Approximate values from a learned model for real and hypothetical materials (not simulated directly):

ML-r²SCAN gives niobium sesquioxide (C2/c, monoclinic) a bulk modulus of 227 GPa. ML-r²SCAN predicts that Ba2PdCu3Sn4 (P-4m2) has a bulk modulus of 63 GPa.